Values estimated by a neural network (not first-principles results)

Ca2TiRh3Pt4 [No. 115], pair of Rh_Ti and Ti_Rh antisite defects, charge: 0 by ML-r²SCAN => ΔE for site exchange of a nearby atom pair 0.53 eV